1. W5O11(SeO4)2 in No. 4: ML-r2SCAN+U average volume per atom 14.2 Å³/atom
2. MgBr2 in Ibam: ML-HSE06+D3 average volume per atom 30.0 Å³/atom
3. Ce3Ga8Ni6B6C4 in No. 139: ML-r2SCAN average volume per atom 12.5 Å³/atom
4. RbBiAs (rubidium bismuth arsenide) in No. 12: ML-r2SCAN+rVV10 average volume per atom 36.5 Å³/atom
5. Sc2Co47Ge18Pt2 in No. 83: ML-r2SCAN average volume per atom 11.9 Å³/atom
6. K5NaO2Cl2 in No. 38: ML-r2SCAN+rVV10 average volume per atom 24.3 Å³/atom
7. BaLu2Hg2Se in Pmmn: ML-r2SCAN+rVV10 average volume per atom 27.4 Å³/atom
8. U5CoSb2 (uranium cobalt antimonide) in No. 62: ML-r2SCAN+rVV10 average volume per atom 22.3 Å³/atom